Surrogate-model predictions

Task: estimate the ML-estimated r2SCAN result for the +1 state of I(C) diffusing via V(C) in 3C-SiC.
Answer: migration enthalpy 5.72 eV